Estimates from a network trained on simulations for materials that may not exist (not first-principles results):

Formula; Theory; Remark; Result
junction between KTaO₃ and Sr₀.₅Pb₀.₅ZrO₃, (001) orientation, at the in-plane lattice constant of Ba₀.₅Pb₀.₅ZrO₃; an ML model of a dielectric-dependent hybrid + SOC; this method failed a lab check; band offset CBM(Sr₀.₅Pb₀.₅ZrO₃) − CBM(KTaO₃) 1.5 eV
junction between BaHf₀.₂₅Ti₀.₇₅O₃ and Ba₀.₅Pb₀.₅TiO₃, (001) orientation, at the in-plane lattice constant of SrTiO₃; an ML model of a dielectric-dependent hybrid + SOC; this method failed a lab check; band offset CBM(Ba₀.₅Pb₀.₅TiO₃) − CBM(BaHf₀.₂₅Ti₀.₇₅O₃) 0.0 eV
β-Al0.25Ga1.75O3/β-Ga2O3 on β-Al1.25Ga0.75O3(010); an ML model of a dielectric-dependent hybrid + SOC; this method failed a lab check; band offset CBM(β-Ga₂O₃) − CBM(β-Al₀.₂₅Ga₁.₇₅O₃) -0.3 eV
SrHfO3/LaScO3 on SrZr0.75Sn0.25O3(001); an ML model of a dielectric-dependent hybrid + SOC; this method failed a lab check; band offset CBM(LaScO₃) − CBM(SrHfO₃) 0.2 eV
junction between β-(In₀.₂₅Ga₀.₇₅)₂O₃ and β-(In₀.₁₂₅Ga₀.₈₇₅)₂O₃, (−201) orientation, at the in-plane lattice constant of β-Al₀.₅Ga₁.₅O₃; an ML model of a dielectric-dependent hybrid + SOC; this method failed a lab check; band offset CBM(β-In₀.₂₅Ga₁.₇₅O₃) − CBM(β-In₀.₅Ga₁.₅O₃) 0.1 eV
junction between AgTaO₃ and SrHf₀.₂₅Ti₀.₇₅O₃, (001) orientation, at the in-plane lattice constant of SrTiO₃; an ML model of a dielectric-dependent hybrid + SOC; this method failed a lab check; band offset CBM(SrHf₀.₂₅Ti₀.₇₅O₃) − CBM(AgTaO₃) -0.1 eV
junction between PbHfO₃ and NaSbO₃, (001) orientation, at the in-plane lattice constant of LaGaO₃; an ML model of a dielectric-dependent hybrid + SOC; this method failed a lab check; band offset CBM(NaSbO₃) − CBM(PbHfO₃) -1.5 eV
junction between KTa₀.₇₅Nb₀.₂₅O₃ and NaTa₀.₂₅Nb₀.₇₅O₃, (001) orientation, at the in-plane lattice constant of SrSnO₃; an ML model of a dielectric-dependent hybrid + SOC; this method failed a lab check; band offset CBM(NaTa₀.₂₅Nb₀.₇₅O₃) − CBM(KTa₀.₇₅Nb₀.₂₅O₃) -0.1 eV
junction between Ca₀.₅Pb₀.₅SnO₃ and Sr₀.₅Pb₀.₅SnO₃, (001) orientation, at the in-plane lattice constant of SrHfO₃; an ML model of a dielectric-dependent hybrid + SOC; this method failed a lab check; band offset CBM(Sr₀.₅Pb₀.₅SnO₃) − CBM(Ca₀.₅Pb₀.₅SnO₃) -0.1 eV
junction between β-Al₀.₂₅In₀.₂₅Ga₁.₅O₃ and β-(Al₀.₆₂₅Ga₀.₃₇₅)₂O₃, (001) orientation, at the in-plane lattice constant of β-Ga₂O₃; an ML model of a dielectric-dependent hybrid + SOC; this method failed a lab check; band offset CBM(β-Al₁.₂₅Ga₀.₇₅O₃) − CBM(β-Al₀.₂₅In₀.₂₅Ga₁.₅O₃) 1.1 eV
junction between PbZr₀.₇₅Sn₀.₂₅O₃ and Ba₀.₅Pb₀.₅SnO₃, (001) orientation, at the in-plane lattice constant of SrTiO₃; an ML model of a dielectric-dependent hybrid + SOC; this method failed a lab check; band offset CBM(Ba₀.₅Pb₀.₅SnO₃) − CBM(PbZr₀.₇₅Sn₀.₂₅O₃) -0.7 eV
junction between CaZrO₃ and Ba₀.₅Pb₀.₅TiO₃, (001) orientation, at the in-plane lattice constant of BaSnO₃; an ML model of a dielectric-dependent hybrid + SOC; this method failed a lab check; band offset CBM(Ba₀.₅Pb₀.₅TiO₃) − CBM(CaZrO₃) -2.2 eV
β-In0.25Ga1.75O3/β-Al0.5In0.5GaO3 on β-Al0.25Ga1.75O3(001); an ML model of a dielectric-dependent hybrid + SOC; this method failed a lab check; band offset CBM(β-Al₀.₅In₀.₅GaO₃) − CBM(β-In₀.₂₅Ga₁.₇₅O₃) 0.1 eV
junction between YInO₃ and Sr₀.₅Pb₀.₅HfO₃, (001) orientation, at the in-plane lattice constant of BaTiO₃; an ML model of a dielectric-dependent hybrid + SOC; this method failed a lab check; band offset CBM(Sr₀.₅Pb₀.₅HfO₃) − CBM(YInO₃) -0.5 eV
junction between K₀.₅Ag₀.₅NbO₃ and YInO₃, (001) orientation, at the in-plane lattice constant of PbTiO₃; an ML model of a dielectric-dependent hybrid + SOC; this method failed a lab check; band offset CBM(YInO₃) − CBM(K₀.₅Ag₀.₅NbO₃) 2.0 eV
SrGeO3/PbTiO3 on BaSnO3(001); an ML model of a dielectric-dependent hybrid + SOC; this method failed a lab check; band offset CBM(PbTiO₃) − CBM(SrGeO₃) 1.2 eV
junction between β-(Al₀.₇₅In₀.₂₅)₂O₃ and β-(Al₀.₂₅Ga₀.₇₅)₂O₃, (−201) orientation, at the in-plane lattice constant of β-AlIn₀.₅Ga₀.₅O₃; an ML model of a dielectric-dependent hybrid + SOC; this method failed a lab check; band offset CBM(β-Al₀.₅Ga₁.₅O₃) − CBM(β-Al₁.₅In₀.₅O₃) -0.7 eV
junction between Ba₀.₅Pb₀.₅HfO₃ and SrSnO₃, (001) orientation, at the in-plane lattice constant of SrGeO₃; an ML model of a dielectric-dependent hybrid + SOC; this method failed a lab check; band offset CBM(SrSnO₃) − CBM(Ba₀.₅Pb₀.₅HfO₃) -0.3 eV
junction between Ca₀.₅Pb₀.₅SnO₃ and AgSbO₃, (001) orientation, at the in-plane lattice constant of SrTiO₃; an ML model of a dielectric-dependent hybrid + SOC; this method failed a lab check; band offset CBM(AgSbO₃) − CBM(Ca₀.₅Pb₀.₅SnO₃) -2.7 eV
junction between KNb₀.₇₅Sb₀.₂₅O₃ and CaZrO₃, (001) orientation, at the in-plane lattice constant of LSAT; an ML model of a dielectric-dependent hybrid + SOC; this method failed a lab check; band offset CBM(CaZrO₃) − CBM(KNb₀.₇₅Sb₀.₂₅O₃) 2.9 eV
junction between β-Al₁.₂₅In₀.₅Ga₀.₂₅O₃ and β-(Al₀.₆₂₅Ga₀.₃₇₅)₂O₃, (001) orientation, at the in-plane lattice constant of β-AlGaO₃; an ML model of a dielectric-dependent hybrid + SOC; this method failed a lab check; band offset CBM(β-Al₁.₂₅Ga₀.₇₅O₃) − CBM(β-Al₁.₂₅In₀.₅Ga₀.₂₅O₃) 0.8 eV
junction between β-AlIn₀.₅Ga₀.₅O₃ and β-(Al₀.₇₅In₀.₂₅)₂O₃, (010) orientation, at the in-plane lattice constant of β-Al₀.₂₅In₀.₂₅Ga₁.₅O₃; an ML model of a dielectric-dependent hybrid + SOC; this method failed a lab check; band offset CBM(β-Al₁.₅In₀.₅O₃) − CBM(β-AlIn₀.₅Ga₀.₅O₃) 0.8 eV
junction between β-(Al₀.₇₅In₀.₂₅)₂O₃ and β-(Al₀.₇₅Ga₀.₂₅)₂O₃, (−201) orientation, at the in-plane lattice constant of β-Ga₂O₃; an ML model of a dielectric-dependent hybrid + SOC; this method failed a lab check; band offset CBM(β-Al₁.₅Ga₀.₅O₃) − CBM(β-Al₁.₅In₀.₅O₃) 0.2 eV
β-Al1.5Ga0.5O3/β-Al0.75Ga1.25O3 on β-Al1.5In0.5O3(−201); an ML model of a dielectric-dependent hybrid + SOC; this method failed a lab check; band offset CBM(β-Al₀.₇₅Ga₁.₂₅O₃) − CBM(β-Al₁.₅Ga₀.₅O₃) -0.6 eV